Surrogate-model predictions

Within ML-estimated r2SCAN+rVV10, Cmcm TaB(111) on I4/mmm Ca4Sb2O(001) (remark: this method failed a lab check: work of separation) is found to have a work of separation of 1.63 J/m^2.
Within ML-estimated r2SCAN+rVV10, Rh(001) on top of Ta-terminated TaN(0001) (tungsten carbide structure) (remark: this method has passed no lab check, and failed one on pairs that react) is found to have a work of separation of 7.01 J/m^2.
Within ML-estimated r2SCAN+rVV10, fluorite CaF2(110) with a CsCl-type PrCd(111) overlayer (remark: this method failed a lab check: work of separation) is found to have a work of separation of 0.81 J/m^2.
Within ML-estimated r2SCAN+rVV10, orthorhombic Ca3VN3(100) with a hexagonal SrAs(10-10) overlayer is found to have a work of separation of 0.8 J/m^2.
scheelite-type SrZnF4(101) with a trigonal La2O2Se(01-11) overlayer was studied in ML-estimated r2SCAN+rVV10, where its work of separation equals 1.15 J/m^2.
P42/mnm CoGa3(111) on P63/mmc Ti2GaN(0001) was studied in ML-estimated r2SCAN+rVV10, where its work of separation equals 4.01 J/m^2.
orthorhombic Ca2SiO4(100) with a rhombohedral CdCN2(01-12) overlayer was studied in ML-estimated r2SCAN+rVV10, where its work of separation equals 0.99 J/m^2.
Within ML-estimated r2SCAN+rVV10, hexagonal Sc5Ge3(0001) with a cubic V3Sb(111) overlayer is found to have a work of separation of 2.83 J/m^2.
Within ML-estimated r2SCAN+rVV10, cubic NiMnSb(110) with a fcc Au(111) overlayer is found to have a work of separation of 2.23 J/m^2.
Within ML-estimated r2SCAN+rVV10, cubic DyH2(111) with a bcc K(110) overlayer is found to have a work of separation of 0.49 J/m^2.
Within ML-estimated r2SCAN+rVV10, cubic GaSb(110) with a tetragonal BaSe3(100) overlayer is found to have a work of separation of 0.51 J/m^2.
Pm-3m AuZn(110) on I4/mmm WSi2(110) was studied in ML-estimated r2SCAN+rVV10, where its work of separation equals 2.66 J/m^2.